Surrogate-model predictions

compound & method & remark & work of separation W$_{sep}$ [J/m^2] \\
\hline
CuAu(101) on BeAl2O4(101) (olivine structure) & ML-r²SCAN+rVV10 & this method failed a lab check: a work of adhesion's change between two substrates & 1.1 \\
MnAl(001) on top of SrMoO$_4$(101) & ML-r²SCAN+rVV10 & this method failed a lab check: work of separation & 0.73 \\
P63/mmc Os(0001) on Fm-3m HfC(100) & ML-r²SCAN+rVV10 & - & 3.56 \\
ThIr$_5$(0001) on top of CrB$_4$(001) & ML-r²SCAN+rVV10 & - & 5.47 \\
HfO$_2$(001) [Pbca] on top of BaSe(100) & ML-r²SCAN+rVV10 & - & 0.88 \\
ScAlCO(10$\bar{1}$1) on top of In$_2$Ge$_2$O$_7$(010) & ML-r²SCAN+rVV10 & - & 2.44 \\
TiB$_2$(0001) on top of PdCu$_3$(111) & ML-r²SCAN+rVV10 & - & 4.63 \\
hexagonal CdS(10$\bar{1}$0) on top of Ac$_2$O$_3$(0001) & ML-r²SCAN+rVV10 & - & 1.12 \\
MgAg(110) on top of Mg$_3$Sb$_2$(10$\bar{1}$1) & ML-r²SCAN+rVV10 & this method failed a lab check: work of separation & 0.92 \\
Fm-3m PtSn2(111) on F-43m GaP(110) & ML-r²SCAN+rVV10 & this method failed a lab check: work of separation & 0.86 \\
Ti$_2$GaN(0001) on top of WS$_2$(0001) & ML-r²SCAN+rVV10 & this method failed a lab check: work of separation & 1.77 \\
SiGe(110) on top of RuSi(110) & ML-r²SCAN+rVV10 & - & 2.84 \\
NbSe$_2$(0001) on top of TaB(010) & ML-r²SCAN+rVV10 & - & 2.81 \\
Tl(0001)/C49-type TiSi$_2$(111) & ML-r²SCAN+rVV10 & this method has passed no lab check, and failed one on pairs that react & 1.15 \\
TiC(100) on top of WB$_2$(0001) & ML-r²SCAN+rVV10 & - & 4.77 \\
Sn(100)/Ti-terminated Ti$_2$SnC(0001) & ML-r²SCAN+rVV10 & this method has passed no lab check, and failed one on pairs that react & 3.44 \\
Ti(0001) on top of SrH$_2$(011) & ML-r²SCAN+rVV10 & this method failed a lab check: work of separation & 2 \\
Re(0001) on top of Ba$_2$CaWO$_6$(101) & ML-r²SCAN+rVV10 & this method failed a lab check: work of separation & 0.67 \\
Ta$_3$Al$_2$C(110) on top of LaMg(100) & ML-r²SCAN+rVV10 & - & 2.86 \\
CaMg$_2$As$_2$(0001) on top of GaP(111)B & ML-r²SCAN+rVV10 & - & 1.3 \\
I4/mmm BaO2(001) on P42/nmc HfO2(100) & ML-r²SCAN+rVV10 & - & 0.77 \\
P63/mmc Tm(0001) on Pm-3m Ti3AlC(110) & ML-r²SCAN+rVV10 & - & 3.5 \\
Y$_3$Ge$_5$(011) on top of PdGe(011) & ML-r²SCAN+rVV10 & - & 1.75 \\
PdAs$_2$(110) on top of Mo(110) & ML-r²SCAN+rVV10 & - & 3.38 \\
TeO$_2$(110) on top of CuGaSe$_2$(101) & ML-r²SCAN+rVV10 & - & 0.64 \\
Ag$_2$F(10$\bar{1}$0) on top of Sr$_2$Nb$_2$O$_7$(010) & ML-r²SCAN+rVV10 & this method failed a lab check: work of separation & 0.92 \\
Co$_2$MnGe(111) on top of Cr$_3$Si(111) & ML-r²SCAN+rVV10 & - & 5.41 \\
VTc(100) on top of PdCu$_3$(100) & ML-r²SCAN+rVV10 & - & 4.2 \\
R3m GeTe(11-20) on Pnma YF3(010) & ML-r²SCAN+rVV10 & - & 0.26 \\
ZrN(100) on top of HfSiS(001) & ML-r²SCAN+rVV10 & - & 1.28 \\
Re(0001) on top of NdGaO$_3$(110) & ML-r²SCAN+rVV10 & this method failed a lab check: work of separation & 1.76 \\
TaO$_2$(110) on top of BaSiO$_3$(001) & ML-r²SCAN+rVV10 & this method failed a lab check: work of separation & 0.95 \\